Calculated results with some random noise added

| Compound | Symmetry | System | Functional | Remark | Result |
|---|---|---|---|---|---|
| GeO2 | P3121 | interstitial N diffusion, α-quartz, charge +3 | approximate r2SCAN | - | kinetic barrier to long-range diffusion (along [0 0 1]) 1.53 eV |
| silicon | - | nearest-neighbor pair of a N atom at an interstitial site and Se at a Si site | approximate HSE06 | - | binding energy with the Fermi level at the conduction band's bottom 1.22 eV |
| β-Ga2O3 | - | substitutional Li on the Ga site paired with one Cl atom in place of a host O atom at nearest-neighbour distance | approximate HSE06 | - | energy released by the reaction Cl_O(+1) + Li_Ga(-1) → Cl_O–Li_Ga(0) 1.37 eV |
| tetragonal SrTiO3 | - | La occupying one Sr site next to Na substituting for Sr | approximate HSE06 | sensitive to the host's soft mode; the perfect host can distort, which the reference lacks | binding energy (positive if they attract) (La_Sr(+1) + Na_Sr(-1) → La_Sr–Na_Sr(0)) -0.37 eV |
| monoclinic HfO2 | - | La on the Hf sublattice and the O monovacancy on neighbouring sites | approximate HSE06 | - | binding energy (positive if they attract) (La_Hf(-1) + v_O(+2) → La_Hf–v_O(+1)) 1.56 eV |
| 4H-SiC | P63mc | complex of N replacing a C atom and an O_C substitution | approximate HSE06 | - | transition level above valence band (+2/+1) 1.9 eV |
| wurtzite GaN | - | complex of Be substituting for Ga and a Fe_Ga substitution | approximate HSE06 | - | complex binding energy, Be_Ga(-1) + Fe_Ga(-1) → Be_Ga–Fe_Ga(-2) -0.47 eV |
| Y2O3 | - | S on O moving with a neighbouring V_O [0], bixbyite | approximate HSE06 | At the highest saddle the closed shell isn't the lowest electronic state | migration barrier (in all three dimensions) 2.49 eV |
| alpha-Al2O3 | - | complex of substitutional germanium on the aluminum sublattice and a V_O vacancy | approximate HSE06 | Ge_Al–v_O can rearrange into a lower defect | association energy for Ge_Al(+1) + v_O(+2) → Ge_Al–v_O(+3) -0.82 eV |
| Hf0.5Zr0.5O2 in hafnia's polar orthorhombic form, with Hf and Zr in alternate (001) planes | - | La in place of one Hf atom paired with substitutional Sc on the Hf sublattice | approximate HSE06 | the host may rearrange around La_Hf–Sc_Hf(0) | complex binding energy for total charge 0 0.97 eV |
| bulk 2H-WS2 | - | N on S's site next to a vacancy of W | approximate HSE06 | N_S–v_W(-3) may not be converged | defect-pair binding energy for N_S(-1) + v_W(-2) → N_S–v_W(-3) -0.7 eV |
| hexagonal BN | - | substitutional Be on the B site next to a single N vacancy | approximate HSE06 | - | binding energy at E_F = mid-gap 2.81 eV |
| TiO2 | - | P atom at an interstitial site in charge state +5, rutile | approximate HSE06 | In r2SCAN a form with the displaced host atom further from the guest, or the host further rearranged, lies up to 0.5 eV below the lowest compact form | migration barrier (along [0 0 1]) 0.21 eV |
| C54 TiSi2 | - | Ge_Si bound to a nearest-neighbour Si vacancy | approximate r2SCAN | - | diffusion barrier (along [3 -1 0]) 0.93 eV |
| wurtzite AlN | P63mc | Sc on Al's site next to Zr on Al's site | approximate HSE06 | - | binding energy (positive if they attract) (between neutral defects) 0.05 eV |
| ZrN | - | Mn_Zr with a neighbouring V_Zr, rock-salt | approximate r2SCAN | The lowest form has the vacancy as far from the guest as the definition allows, so they may repel, and be kept together only by the definition | migration barrier (in all three dimensions) 3.71 eV |
| monoclinic ZrO2 | - | complex of the Ge_Zr substitutional defect and the N-on-O substitution at nearest-neighbour separation | approximate HSE06 | - | binding energy when E_F lies at mid-gap 0.56 eV |
| wurtzite ZnO | P63mc | silver replacing a zinc atom paired with indium substituting for zinc | approximate HSE06 | - | binding energy (positive if they attract) (Ag_Zn(0) + In_Zn(+1) → Ag_Zn–In_Zn(+1)) 0.29 eV |
| CuAu-I ordered InGaAs2 | P-4m2 | 1NN complex of Zn substituting for Ga with a single Be atom replacing Ga, an ordered alloy | approximate HSE06 | at or just beyond a band edge in HSE06 | depth of the 0/-2 level below the CBM 0.48 eV |
| cuprite Cu2O | - | complex of nitrogen in place of one oxygen atom and the copper vacancy | approximate HSE06 | the host may rearrange around v_Cu(0) | binding energy for all-neutral constituents -0.05 eV |
| hafnon, HfSiO4 | - | F atom at an interstitial site in the +1 charge state | approximate HSE06 | - | migration energy (along [1 0 0]) 2.34 eV |
| α-quartz SiO2 | - | one P atom in place of a host Si atom in the first coordination shell of a vacancy left by a missing O atom | approximate HSE06 | P_Si–v_O(+3) may not be converged; the host may rearrange around P_Si–v_O(+2) | energy of the +3/+2 transition below the conduction band bottom 6.44 eV |
| zinc-blende AlAs | - | vacant Al site | approximate HSE06 | v_Al can rearrange into a lower defect | thermodynamic charge transition level (-2/-3) from the valence band 1.49 eV |
| SnO | P4/nmm | Sb interstitial carrying total charge +1, tetragonal | approximate r2SCAN | - | activation energy for migration (within the (0 0 1) plane) 0.98 eV |
| fluorite CaF2 | - | interstitial H beside a missing Ca atom | approximate HSE06 | v_Ca–H_i(-3) may not be converged | E_C − ε(-1/-3) 2.18 eV |